Estimates, from a fitted model

We take the ML-estimated band gap of rubidium aluminum selenide (RbAlSe2) (I4/mcm, no. 140) to be 3.07 eV.
Thanks — so CuH7C5SeBrN2 has an ML-estimated volume per atom of 11.36 Å³, right?
In what follows, the ML-estimated energy gap of cesium indium aluminum selenide (CsIn0.99Al0.01Se2) is taken as 2.69 eV.
The ML-estimated volume per atom of intermetallic Ca22.4Co5.6Tm11 [Imm2, no. 44] takes the value 33 Å³.
Property summary for EuTl2P2S7: ML-estimated E_g, 1.5 eV.
Table 1. Selected properties of lutetium dysprosium vanadium oxide (Lu0.62Dy0.38VO4). ML-estimated band gap energy: 3.27 eV
Quick answer: I-42m K3PO4 has a room-temperature ML-estimated lattice constant a of 7.69 Å.
The tabulated ML-estimated average volume per atom of MgInFeO4 is 11.0 Å³.
AgLi2AsS4 — ML-estimated average volume per atom: 20.0 Å³
Rb1.43Al0.98Si0.57Ga0.014's ML-estimated Debye temperature θ_D is 210 K.
Product: GdNi2As2
ML-estimated Debye temperature θ_D: 297 K
copper titanium sulfide (Cu12Ti4S13) sample notes — ML-estimated band-gap energy should be 1.59 eV.